Values estimated by a neural network for possibly hypothetical materials:

| crystal | space group | system | theory | surface energy [J/m2] |
|---|---|---|---|---|
| AgBiO2 | Pca21 | (110) surface | ML-r2SCAN+rVV10 | 0.62 |
| HfMoN | P3m1 | (01-11) surface | ML-DFT-r2SCAN | 2.10 |
| Ca4In2O | I4/mmm | (001) surface | ML-r2SCAN+rVV10 | 0.66 |
| LiIrIn₂(100) surface | Fm3̄m | - | ML-DFT-r2SCAN | 1.16 |